Neural-network predictions for known or invented materials (not first-principles results).

ML-r2SCAN+U predicts that ordered Ba0.5Sr0.5B2O4 in Ima2 (temperature: 300 K) has a κL (isotopically pure) of 2.74 W/(m·K).
ML-DFT (r2SCAN) predicts that CuCa2O3 in C2/m (temperature: 300 K) has a κL (isotopically pure) of 8.5 W/(m·K).
ML-r2SCAN+U gives Ni27Os2O30 in P-1 (temperature: 300 K) a κL (isotopically pure) of 11.4 W/(m·K).
ML-r2SCAN+rVV10 gives LiTaSe2 in R3m (temperature: 300) a directionally averaged lattice thermal conductivity κl at 300 K for a monoisotopic composition (Peierls–Boltzmann equation, r2SCAN) of 8.9 W/(m·K).
ML-DFT (r2SCAN) gives C5H8N2O3 in P2_1 (temperature: 300) a directionally averaged lattice thermal conductivity κl at 300 K for a monoisotopic composition (Peierls–Boltzmann equation, r2SCAN) of 1.57 W/(m·K).
ML-DFT (r2SCAN) predicts that K2Ni(CN)4 in P2_1/c has a directionally averaged lattice thermal conductivity κl at 300 K for a monoisotopic composition (Peierls–Boltzmann equation, r2SCAN) of 0.71 W/(m·K).
ML-DFT (r2SCAN) predicts that BaSr12Al2Pt4O24 in P2_1/c (temperature: 300 K) has a κL (isotopically pure) of 2.03 W/(m·K).
ML-DFT (r2SCAN) predicts that yttrium oxyorthogermanate in P2_1/c (temperature: 300 K) has a κL (isotopically pure) of 2.90 W/(m·K).
ML-DFT (r2SCAN) gives K3P4H5CO16 in Pc a directionally averaged lattice thermal conductivity κl at 300 K for a monoisotopic composition (Peierls–Boltzmann equation, r2SCAN) of 0.83 W/(m·K).
ML-DFT (r2SCAN) predicts that Na5TaO5 in C2/c (at 300 K) has a κL (isotopically pure) of 3.06 W/(m·K).
ML-DFT (r2SCAN) predicts that Li2C2O4 in P21/c (at 300 K) has a κL (isotopically pure) of 2.28 W/(m·K).
ML-DFT (r2SCAN) gives Er2O2Se in P-3m1 (at 300 K) a κL (isotopically pure) of 16.1 W/(m·K).
ML-r2SCAN+rVV10 predicts that ordered Si0.5SnGe0.5S3 in R-3c has a directionally averaged lattice thermal conductivity κl at 300 K for a monoisotopic composition (Peierls–Boltzmann equation, r2SCAN) of 1.20 W/(m·K).
ML-DFT (r2SCAN) predicts that ordered Mg0.875Zn0.125O in R-3m (temperature: 300) has a directionally averaged lattice thermal conductivity κl at 300 K for a monoisotopic composition (Peierls–Boltzmann equation, r2SCAN) of 18.7 W/(m·K).
ML-r2SCAN+U+rVV10 predicts that thallium cobalt trichloride in P6_3/mmc (temperature: 300 K) has a κL (isotopically pure) of 1.00 W/(m·K).
ML-r2SCAN+U gives Li8IrO6 in P63cm (at 300 K) a κL (isotopically pure) of 5.6 W/(m·K).
ML-DFT (r2SCAN) predicts that Li4NpInS6 in R3m (temperature: 300 K) has a κL (isotopically pure) of 2.64 W/(m·K).
ML-DFT (r2SCAN) gives MgAlGaPo2S2 in P-1 (at 300 K) a κL (isotopically pure) of 3.6 W/(m·K).
ML-DFT (r2SCAN) predicts that MgZn3Se4 in P-43m has a directionally averaged lattice thermal conductivity κl at 300 K for a monoisotopic composition (Peierls–Boltzmann equation, r2SCAN) of 13.7 W/(m·K).
ML-r2SCAN+rVV10 predicts that CsCd2AlS4 in P2_1/c (temperature: 300) has a directionally averaged lattice thermal conductivity κl at 300 K for a monoisotopic composition (Peierls–Boltzmann equation, r2SCAN) of 0.57 W/(m·K).
ML-DFT (r2SCAN) predicts that AgZn2InSe4 in I-42m has a directionally averaged lattice thermal conductivity κl at 300 K for a monoisotopic composition (Peierls–Boltzmann equation, r2SCAN) of 2.74 W/(m·K).
ML-DFT (r2SCAN) predicts that Ca6SnNb4O18 in R-3m (at 300 K) has a κL (isotopically pure) of 2.82 W/(m·K).
ML-DFT (r2SCAN) gives copper aluminum sulfide in I-42d (temperature: 300) a directionally averaged lattice thermal conductivity κl at 300 K for a monoisotopic composition (Peierls–Boltzmann equation, r2SCAN) of 7.4 W/(m·K).
ML-r2SCAN+U gives MgCrFe4P5O19 in P-1 (temperature: 300 K) a κL (isotopically pure) of 3.7 W/(m·K).